# ML estimates for possibly hypothetical materials

Within ML-HSEsol, CaSn4O5 in C2 is found to have an estimated electronic band gap of 1.84 eV.
Au(001) on SrO(001) (rock salt structure) was studied in ML-r²SCAN+rVV10 with HSE06 band edges, where its n-type SBH equals 3.03 eV.
monolayer SnS2 contacted by CuZn (110) was studied in ML-r²SCAN+rVV10, where its unrelaxed W_sep equals 4.73 J m⁻².
V(O) in Cr2O4(As2O7) in Pnma was studied in ML-HSE06 (remark: further charges may be stable), where its ε(+/0) − Ev equals 2.24 eV.
Within ML-r2SCAN, the ScTi3MnCo5(001) surface in P4mm is found to have a work function Φ of 2.90 eV.
Within ML-r²SCAN+rVV10, the (110) surface of Sc4O7 in P-1 is found to have an E_vac − E_VBM of 6.13 eV.
Within ML-r2SCAN, the Mo3ZnAlN(211) surface in P213 is found to have an E_surf of 2.28 J m⁻².
Within ML-r²SCAN+rVV10, non-crystalline Nb16.7In9Ge6.4O67.9 (remark: a learned potential made the glass) is found to have a Young's modulus of elasticity of 77 GPa.
a rhombohedral FeBO3 (10-14)/tetragonal CuInS2 (101) junction was studied in ML-r²SCAN+rVV10 with HSE06 band edges, where its valence band offset ΔEv (positive if lower in CuInS2) equals -2.34 eV.
CsFr2Sb in Fm-3m was studied in ML-r²SCAN and r²SCAN+rVV10, where its electronic contribution to the dielectric constant equals 7.00.
Ba5Au2O8 in I4/mmm was studied in ML-r2SCAN, where its effective mass of electrons equals 0.66 m_e.
Within ML-r²SCAN+rVV10, Tl2NbSeI5 in R-3 is found to have a mh of 0.82 m_e.